CuBiHfS4 in Imma; ML-r²SCAN; atomization energy per atom 4.48 eV atom⁻¹